Estimated by a model fitted to DFT

Task: estimate the estimated r2SCAN+rVV10 result for cubic Ir(110) on top of fcc Pt(110).
Answer: work of separation per unit area 6.1 J/m2

Task: estimate the estimated r2SCAN+rVV10 result for trigonal Ti6O(0001) on top of orthorhombic BaI2(001) (remark: this method failed a lab check: work of separation).
Answer: work of separation per unit area 1 J/m2

Task: estimate the estimated r2SCAN+rVV10 result for Pm-3m AuZn(110) on R-3m As(0001).
Answer: work of separation per unit area 0.82 J/m2

Task: estimate the estimated r2SCAN+rVV10 result for P6/mmm LaZn5(10-10) on Pnma PtSi(011).
Answer: work of separation per unit area 2.79 J/m2